Estimates for ideal, clean interfaces

formula, method, remark, ideal work of separation [J/m2]
Cr(110) on MoSi-ended Mo3Si(001) (A15 structure), ML-estimated r²SCAN+rVV10, "this method has passed no lab check, and failed one on pairs that react", 4.57
V(110) on TiSi-ended Ti5Si3(0001) (Mn5Si3 structure), ML-estimated r²SCAN+rVV10, "this method has passed no lab check, and failed one on pairs that react", 4.47